* PbZr0.5Ti0.5O3–PbZrO3 heterointerface grown on Ba0.5Ca0.5HfO3(001): an ML model of a dielectric-dependent hybrid with spin–orbit coupling (remark: this method failed a lab check) VBO (PbZr0.5Ti0.5O3 − PbZrO3) 0.05 eV
* LaGaO3–LaY0.75In0.25O3 heterointerface grown on LaAlO3(001): an ML model of a dielectric-dependent hybrid with spin–orbit coupling (remark: this method failed a lab check) VBO (LaGaO3 − LaY0.75In0.25O3) -0.24 eV
* β-Al0.75In0.5Ga0.75O3–β-AlGaO3 heterointerface grown on β-In0.25Ga1.75O3(−201): an ML model of a dielectric-dependent hybrid with spin–orbit coupling (remark: this method failed a lab check) VBO (β-Al0.75In0.5Ga0.75O3 − β-AlGaO3) 0.35 eV
* KTaO3–LaAl0.5Ga0.5O3 heterointerface grown on AgNbO3(001): an ML model of a dielectric-dependent hybrid with spin–orbit coupling (remark: this method failed a lab check) VBO (KTaO3 − LaAl0.5Ga0.5O3) -0.25 eV
* β-Al1.5Ga0.5O3/β-Al0.5In0.5GaO3 on β-Al0.5In0.5GaO3(001): an ML model of a dielectric-dependent hybrid with spin–orbit coupling (remark: this method failed a lab check) VBO (β-Al1.5Ga0.5O3 − β-Al0.5In0.5GaO3) -0.42 eV
* KTaO3/LaScO3 on KNbO3(001): an ML model of a dielectric-dependent hybrid with spin–orbit coupling (remark: this method failed a lab check) VBO (KTaO3 − LaScO3) -0.12 eV
* CaZrO3–KNbO3 heterointerface grown on LaSc0.5Lu0.5O3(001): an ML model of a dielectric-dependent hybrid with spin–orbit coupling (remark: this method failed a lab check) VBO (CaZrO3 − KNbO3) -0.66 eV
* β-Al1.25In0.25Ga0.5O3–β-(Al0.75Ga0.25)2O3 heterointerface grown on β-Ga2O3(−201): an ML model of a dielectric-dependent hybrid with spin–orbit coupling (remark: this method failed a lab check) VBO (β-Al1.25In0.25Ga0.5O3 − β-Al1.5Ga0.5O3) 0.26 eV
* β-(Al0.125Ga0.875)2O3–β-Ga2O3 heterointerface grown on β-Al1.25In0.25Ga0.5O3(−201): an ML model of a dielectric-dependent hybrid with spin–orbit coupling (remark: this method failed a lab check) VBO (β-Al0.25Ga1.75O3 − β-Ga2O3) -0.03 eV
* β-Al0.75In0.25GaO3–β-(Al0.375Ga0.625)2O3 heterointerface grown on β-Al1.5In0.25Ga0.25O3(001): an ML model of a dielectric-dependent hybrid with spin–orbit coupling (remark: this method failed a lab check) VBO (β-Al0.75In0.25GaO3 − β-Al0.75Ga1.25O3) 0.06 eV
* BaZr0.75Ti0.25O3–K0.5Na0.5SbO3 heterointerface grown on SrTiO3(001): an ML model of a dielectric-dependent hybrid with spin–orbit coupling (remark: this method failed a lab check) VBO (BaZr0.75Ti0.25O3 − K0.5Na0.5SbO3) 0.51 eV
* YInO3–Ba0.5Sr0.5TiO3 heterointerface grown on La0.5Y0.5ScO3(001): an ML model of a dielectric-dependent hybrid with spin–orbit coupling (remark: this method failed a lab check) VBO (YInO3 − Ba0.5Sr0.5TiO3) -0.23 eV